Compound; Theory; Remark; Predicted band gap energy by the Tauc method [eV]
amorphous Fe64Si27W9 oxide; ML-r2SCAN with HSE06's shift; "a learned potential made the glass; this method failed a lab check"; 4.19